Estimated by a model fitted to DFT

cubic carborundum (SiC) (F-43m), interstitial S diffusion, 3C, q = -2
functional: surrogate DFT (r2SCAN)
migration barrier: 1.88 eV

tetragonal germanium(IV) oxide (GeO2) (P42/mnm), interstitial Pt diffusion, rutile, q = 0
functional: surrogate DFT (r2SCAN)
migration barrier: 0.89 eV